{"compound": "orthorhombic Cr-Ru-Ir compound Cr2RuIr5", "space_group": "Amm2, No. 38", "method": "ML-DFT (r2SCAN)", "net magnetization [μB per atom]": 0.15}
{"compound": "Na5RuGe2O8", "space_group": "C2", "method": "ML-r2SCAN+U", "net magnetization [μB per atom]": 0.00}